Learned estimates of DFT results for known or invented materials (not first-principles results)

[ML-r2SCAN] amorphous Si0.92Ta0.08O1.561N0.32 (remark: a learned potential made the glass): per-atom formation energy = -2.52 eV per atom
[ML-r2SCAN] amorphous Si61Sc33Al6 oxide (remark: a learned potential made the glass): per-atom formation energy = -3.15 eV per atom
[ML-r2SCAN+D3] amorphous Ge19Si3Se78 (remark: a learned potential made the glass): per-atom formation energy = -0.12 eV per atom
[ML-r2SCAN] amorphous 67.5SiO2·18.3La2O3·14.2TiO2 (remark: a learned potential made the glass): per-atom formation energy = -3.21 eV per atom
[ML-r2SCAN] amorphous Mg58S42 oxynitride with 13% N (remark: a learned potential made the glass): per-atom formation energy = -2.41 eV per atom
[ML-r2SCAN+D3] amorphous As16Te13Se71 (remark: a learned potential made the glass): per-atom formation energy = 0.05 eV per atom
[ML-r2SCAN] amorphous La0.67Si0.29Ti0.04O1.15N0.343 (remark: a learned potential made the glass): per-atom formation energy = -2.96 eV per atom
[ML-r2SCAN] amorphous 22.7La2O3·39.3SiO2·38MgO (remark: a learned potential made the glass): per-atom formation energy = -3.27 eV per atom